# ML estimates for real and hypothetical materials

ML-HSE06+SOC run on Si0.875Ge0.125/Si0.1875Ge0.8125 on Si0.25Ge0.75(110) (remark: this method failed a lab check) finished: VBO (Si0.875Ge0.125 relative to Si0.1875Ge0.8125) = -0.43 eV
an ML model of a learned potential run on Se0.43Te0.34Ge0.23 glass finished: density (d) = 4.58 g/cm3
ML-r2SCAN+rVV10 with HSE06 band edges run on La(001) on GaN(11−20) (wurtzite structure) finished: n-type barrier height = 1.06 eV
ML-r2SCAN+rVV10 run on As2Pb (P4/nmm) finished: bulk modulus B0 = 42.5 GPa